Surrogate-model predictions

surrogate HSE06 run on baddeleyite-type HfO2, complex of a single Zr atom replacing Hf and Ni on the Hf sublattice at nearest-neighbour separation finished: binding energy (Fermi level at the host's own trapped hole's level) = -0.01 eV
ML-HSE06 run on monoclinic ZrO2, Mo substituting for Zr next to the O vacancy (remark: shallow levels aren't counted) finished: charge transition level (-2/-3) below the conduction band minimum = 0.17 eV
estimated HSE06 run on silicon, Pd substituting for Si next to Sb substituting for Si (remark: shallow levels aren't counted) finished: transition level above valence band (0/-1) = 1.01 eV
ML-r2SCAN run on zinc-blende BAs, mobile interstitial Te, q = 0 finished: migration enthalpy = 1.82 eV
ML-predicted HSE06 run on β-Si3N4, Hf on Si's site next to Y on Si's site (remark: shallow levels aren't counted) finished: thermodynamic charge transition level (-1/-2) from the valence band = 5.02 eV
estimated HSE06 run on h-BN (P63/mmc), Y occupying one B site paired with substitutional Ba on the B site at nearest-neighbour distance (remark: shallow levels aren't counted) finished: +1/0 thermodynamic level (from VBM) = 1.96 eV
surrogate HSE06 run on alpha-Al2O3 (R-3c), S atom occupying an O site next to a Cu interstitial (remark: shallow levels aren't counted) finished: transition level above valence band (+1/-1) = 7.1 eV
surrogate HSE run on beta-silicon carbide, interstitial vanadium atom complexed with an aluminum substitutional on silicon (remark: shallow levels aren't counted) finished: double donor level (+2/+1) above E_v = 1.04 eV
ML-predicted r2SCAN run on AlAs (F-43m), Br(i)^+3, zinc-blende finished: kinetic barrier to long-range diffusion = 1.71 eV
estimated HSE06 run on germanium, Sb substituting for Ge paired with interstitial N at nearest-neighbour distance (remark: shallow levels aren't counted) finished: +2/+1 thermodynamic level (from VBM) = 0.01 eV
ML-estimated HSE06 run on alpha-SnO, nearest-neighbour pair of N substituting for O and a single Hf atom replacing Sn finished: binding energy (attraction positive) for Hf_Sn(0) + N_O(-1) → Hf_Sn–N_O(-1) = -0.01 eV
ML-predicted HSE06 run on zincite (ZnO), substitutional C on the Zn sublattice paired with Fe replacing a Zn atom finished: energy released by the reaction C_Zn(+2) + Fe_Zn(0) → C_Zn–Fe_Zn(+2) = 0.44 eV